ML-DFT-r2SCAN gives Hf5TaRh6 (C2/m, monoclinic) an estimated band gap of 0.00 eV.
an ML model of a dielectric-dependent hybrid + spin-orbit coupling gives Ba0.5Sr0.5Hf0.25Sn0.75O3/Ba0.5Sr0.5ZrO3, strained to Ba0.5Sr0.5ZrO3 (001) (remark: this method failed a lab check) an electron barrier from the first layer into the second of 0.94 eV.